Estimates for ideal, clean interfaces

crystal	theory	remark	ideal work of separation (W_sep) [J m⁻²]
tetragonal FePt (001)/α-Al (110) stack	ML-estimated r²SCAN+rVV10	-	4.87
cubic CoSi2 (111)/hexagonal SrCuAs (10-12) stack	ML-estimated r²SCAN+rVV10	this method failed a lab check: work of separation	1.6
Pnma NiSi(011) on Pbca HfO2(001)	ML-estimated r²SCAN+rVV10	this method failed a lab check: work of separation	1.52
Cmcm CrB(111) on P-3m1 CaMg2Sb2(0001)	ML-estimated r²SCAN+rVV10	this method failed a lab check: work of separation	1.49
L12 NbRh3 (100)/L12 CuAu3 (110) stack	ML-estimated r²SCAN+rVV10	-	4.09
hexagonal Ta2AlC (0001)/cubic KCl (100) stack	ML-estimated r²SCAN+rVV10	this method failed a lab check: work of separation	0.39
cubic TaIr3 (100)/cubic LiI (100) stack	ML-estimated r²SCAN+rVV10	this method failed a lab check: work of separation	0.94
Fd-3m Ge(111) on Fm-3m Rb2O(100)	ML-estimated r²SCAN+rVV10	-	0.58
hexagonal LiPd (0001)/hexagonal ZnS (10-10) stack	ML-estimated r²SCAN+rVV10	this method failed a lab check: work of separation	1.31
ε-GaSe (0001)/orthorhombic YCuS2 (100) stack	ML-estimated r²SCAN+rVV10	-	0.26
I4/mmm ZrAl3(001) on Immm K2PtS2(011)	ML-estimated r²SCAN+rVV10	this method failed a lab check: work of separation	0.39
α-Pt2Si (101)/cubic V3Sb (100) stack	ML-estimated r²SCAN+rVV10	-	3.4